# Surrogate-model predictions for real and hypothetical materials

When SrCr₈Si₄ (C2/m) is calculated with ML-r²SCAN, the imaginary dielectric function ε2(633 nm) is 21.8.